Surrogate-model predictions

{"formula": "β-Ga2O3", "case": "calcium–vacancy complex (CaGa–VO)", "xc": "ML-estimated HSE06", "association energy for Fermi energy at the conduction band edge (positive means attraction) [eV]": 0.31}